ML estimates (not calculations).

[ML-DFT (r2SCAN)] Ca4AuNi3La2 in P-4m2: reflectance at 633 nm = 57.8 %